Machine-learning estimates, not calculations

With ML-estimated r²SCAN+rVV10, we obtain for the fcc Au(111)/α-SrTa2O6(100) interface (remark: this method failed a lab check: work of separation) an interfacial work of separation of 0.6 J/m^2.

Calculations on the tetragonal BaO2(001)/tetragonal MgSiAs2(001) interface with ML-estimated r²SCAN+rVV10 yield an interfacial work of separation of 0.38 J/m^2.

Calculations on Im-3m Mo(100) on Pm-3m LaSn3(110) with ML-estimated r²SCAN+rVV10 yield an interfacial work of separation of 3.21 J/m^2.

With ML-estimated r²SCAN+rVV10, we obtain for I41/amd MoB(001) on Pnma Mg2SiO4(100) (remark: this method failed a lab check: work of separation) an interfacial work of separation of 1.03 J/m^2.

Calculations on P-3m1 Ag2F(01-11) on Fm-3m K2S(110) with ML-estimated r²SCAN+rVV10 (remark: this method failed a lab check: work of separation) yield an interfacial work of separation of 0.95 J/m^2.

With ML-estimated r²SCAN+rVV10, we obtain for the hexagonal WN(10-12)/L12 CuAu3(111) interface an interfacial work of separation of 3.6 J/m^2.

Calculations on P63/mmc La(0001) on R-3m HgIn(01-12) with ML-estimated r²SCAN+rVV10 yield an interfacial work of separation of 2.02 J/m^2.

With ML-estimated r²SCAN+rVV10, we obtain for P6/mmm LaGa2(0001) on I41/amd TiO2(101) (remark: this method failed a lab check: work of separation) an interfacial work of separation of 2.14 J/m^2.

With ML-estimated r²SCAN+rVV10, we obtain for the fluorite CaF2(111)/β-BaCu4S3(010) interface an interfacial work of separation of 0.4 J/m^2.

Calculations on P-6m2 NbN(10-10) on P6/mmm NbAu2(11-20) with ML-estimated r²SCAN+rVV10 yield an interfacial work of separation of 2.37 J/m^2.

With ML-estimated r²SCAN+rVV10, we obtain for the tetragonal Hf2Ge(112)/hexagonal FeSn(10-10) interface an interfacial work of separation of 3 J/m^2.

With ML-estimated r²SCAN+rVV10, we obtain for the fcc Rh(110)/cubic PtSn2(110) interface an interfacial work of separation of 3.35 J/m^2.